Machine-learning estimates, not calculations

LaH₂(111) deposited on PtTe₂(0001); ML-r2SCAN+rVV10; work of separation 1.8 J/m²
Fd-3m Si(100) on I4/mmm PbF4(001); ML-r2SCAN+rVV10; work of separation 4.02 J/m²